Machine-learning estimates for materials that may not exist (not first-principles results).

ML-r²SCAN+rVV10 with HSE06 band edges predicts that the K (110)/Mg-terminated cubic perovskite-type KMgF₃ (001) interface has a φ_Bn of 1.9 eV.
ML-r²SCAN+rVV10 with HSE06 band edges predicts that the TiN (001)/Ca-terminated orthorhombic perovskite-type CaSnO₃ (010) interface has a φ_Bn of -0.2 eV.
ML-r²SCAN+rVV10 with HSE06 band edges gives RuAl(110) on Y2SiO5(001) (X2 oxyorthosilicate structure) a φ_Bn of 3.2 eV.
ML-r²SCAN+rVV10 with HSE06 band edges gives the Ni (111)/lithium metasilicate-type Li₂SiO₃ (100) interface a φ_Bn of 3.4 eV.
ML-r²SCAN+rVV10 with HSE06 band edges gives the Na (110)/SiC (110) (zinc blende type) interface a φ_Bn of 0.5 eV.
ML-r²SCAN+rVV10 with HSE06 band edges gives the Sb (0001)/Ca-terminated orthorhombic perovskite-type CaSnO₃ (010) interface a φ_Bn of 1.6 eV.
ML-r²SCAN+rVV10 with HSE06 band edges gives the Ca (001)/antifluorite-type Na₂O (111) interface a φ_Bn of 0.9 eV.
ML-r²SCAN+rVV10 with HSE06 band edges predicts that the CuZn (110)/scheelite-type CaMoO₄ (001) interface has a φ_Bn of 0.6 eV.
ML-r²SCAN+rVV10 with HSE06 band edges predicts that the CuAu (101)/wurtzite-type GaN (10−10) interface has a φ_Bn of 1.6 eV.
ML-r²SCAN+rVV10 with HSE06 band edges predicts that the CoAl (110)/orthorhombic perovskite-type CaTiO₃ (001) interface has a φ_Bn of 0.1 eV.
ML-r²SCAN+rVV10 with HSE06 band edges predicts that the Tl (0001)/orthorhombic perovskite-type CaTiO₃ (001) interface has a φ_Bn of 0.3 eV.
ML-r²SCAN+rVV10 with HSE06 band edges gives the Ni (001)/orthorhombic perovskite-type LaInO₃ (010) interface a φ_Bn of 1.9 eV.
ML-r²SCAN+rVV10 with HSE06 band edges predicts that Pb(001) on CaWO4(112) (scheelite structure) has a φ_Bn of 1.1 eV.
ML-r²SCAN+rVV10 with HSE06 band edges gives the Pd (111)/rutile-type MgF₂ (101) interface a φ_Bn of 3.9 eV.
ML-r²SCAN+rVV10 with HSE06 band edges predicts that Pb(111) on LiNbO3(11−20) (lithium niobate structure) has a φ_Bn of 0.6 eV.
ML-r²SCAN+rVV10 with HSE06 band edges predicts that the Be (0001)/X1 oxyorthosilicate-type La₂SiO₅ (100) interface has a φ_Bn of 3.2 eV.
ML-r²SCAN+rVV10 with HSE06 band edges gives the Mo (110)/matlockite-type LaOBr (001) interface a φ_Bn of 1.2 eV.
ML-r²SCAN+rVV10 with HSE06 band edges gives the TiAl (101)/lithium niobate-type LiTaO₃ (10−10) interface a φ_Bn of 0.8 eV.
ML-r²SCAN+rVV10 with HSE06 band edges predicts that the Tl (0001)/rutile-type MgF₂ (110) interface has a φ_Bn of 2.1 eV.
ML-r²SCAN+rVV10 with HSE06 band edges predicts that Cu(111) on LaOCl(001) (matlockite structure) has a φ_Bn of 1.8 eV.
ML-r²SCAN+rVV10 with HSE06 band edges predicts that the Pt₃Sn (111)/rhombohedral trifluoride-type AlF₃ (10−10) interface has a φ_Bn of 2.7 eV.
ML-r²SCAN+rVV10 with HSE06 band edges predicts that the Bi (0001)/rock salt-type BaO (001) interface has a φ_Bn of 1.9 eV.
ML-r²SCAN+rVV10 with HSE06 band edges predicts that the Hf (0001)/GeO₂ (100) (rutile type) interface has a φ_Bn of 0.2 eV.
ML-r²SCAN+rVV10 with HSE06 band edges predicts that the Ni (001)/orthorhombic perovskite-type CaTiO₃ (001) interface has a φ_Bn of 0.3 eV.